Nb₂WAu (#65) | ML-r²SCAN | reflectivity (550 nm): 61 %
Sr₄Hf₃Si₇Sn₆ (#156) | ML-r²SCAN | reflectivity (550 nm): 49 %
Sc6Sb2TeSe3 (C2/m) | ML-r²SCAN | reflectivity (550 nm): 32 %
La₂ScGa₃Pd₄ (#71) | ML-r²SCAN | reflectivity (550 nm): 52 %
Zr3CoAl3Si2 (P-62m) | ML-r²SCAN | reflectivity (550 nm): 51 %
YPd₄SiMg₂ (#166) | ML-r²SCAN | reflectivity (550 nm): 55 %
BaSc₃ (#63) | ML-r²SCAN | reflectivity (550 nm): 56 %
Mg₃Te₂ (#166) | ML-r2SCAN+rVV10 | reflectivity (550 nm): 32 %